Machine-learning estimates, not calculations

| Crystal | Case | Functional | Remark | Result |
|---|---|---|---|---|
| sphalerite zinc telluride | defect pair of a Mg substitutional on Zn and a Nb substitutional on Zn | ML-estimated hybrid DFT (HSE06) | - | binding energy (positive if they attract) (between neutral defects) 0.09 eV |
| cubic gallium arsenide | defect pair of an As-on-Ga antisite and Li at an interstitial site | ML-hybrid DFT (HSE06) | shallow levels aren't counted | transition level above valence band (+1/-1) 1.32 eV |